Properties predicted by machine learning for possibly hypothetical materials (not simulated directly).

hexagonal potassium fluoride (#194) was studied in ML-DFT-r2SCAN (remark: without LO-TO splitting), where its highest Γ-point phonon frequency equals 260 cm^-1.